# Machine-learning estimates for possibly hypothetical materials

We ran ML-r2SCANh on Sc4IO4F3 [P-4] (remark: without LO-TO splitting) and found that its top zone-centre optical mode is 644 cm⁻¹.

When bilayer RbCSeO3F3 is calculated with ML-r2SCAN+rVV10 (remark: this method failed a lab check), the work of adhesion is 0.165 J m-2.

We ran ML-r2SCAN on BaNbNi5Ge8 [P4/mbm] and found that its free-carrier plasma frequency is 3.01 eV.

When Ti–Bi–Nb–O glass (15.8 at.% Ti, 12 at.% Bi, 6.5 at.% Nb and 65.8 at.% O) is calculated with ML-r2SCAN with HSE06's shift (remark: a learned potential made the glass; this method failed a lab check), the predicted E_Tauc is 3.73 eV.